Estimates, from a fitted model

Columns: ML-estimated bandgap [eV]; ML-estimated Debye temperature [kelvins]
AgScS2 = 2.07 264
DyAgO2 = 3.51 268
RhCrO4F = 1.38 358
EuMg2As2 [P-3m1, No. 164] = 1.17 305
BiTa2GdSe8 = 0.75 191
Ba0.95Cu0.05F2 = 5.51 280
CuCs2Br2Cl2 = 1.91 122
Cs2SnNi2Se9 = 1.05 159
Ba2BBiS5 = 2.17 203
CrZn2ClO4 = 2.40 317
ZnBiCsTe3 = 0.81 130
YbRe3S0.06O11.94 = 3.14 260
SbSCl = 2.27 186
Ga2ZnBaSe5 = 2.71 221
K1.85Na0.15SrTa2O7 = 3.83 424
AlP0.18Sb0.82 = 1.60 312
Al2BaS4 = 5.01 291
Al2Cu0.97NbRb0.03Se4 [Fddd, No. 70] = 1.43 240
AgSbP2S6 = 1.99 218
Cu1.85Ag0.15GeSe3 = 0.94 241
Cu0.42Bi0.6As1.4Se3 [R-3m, No. 166] = 0.93 186
Zn2.9Cu0.1N2 = 1.52 431
PbRu0.37W0.63O4 = 1.96 237
H1.88F0.12 = 12.65 169
Ge0.96Zr0.04S2 = 3.20 241
Zn0.91Co0.09O = 3.25 421
Tl2La6GeS12 = 2.51 246
Mo0.26W0.74S0.67Se1.33 = 1.72 252
Ge0.2Pb0.8Se0.9S0.1 = 0.54 168
MnO6Sn0.96TeTi0.04 [P321, No. 150] = 2.12 437
Ca0.09Zn2.91P2O8 = 5.52 396
Rb2TiCu1.5Ag0.5S4 = 2.18 246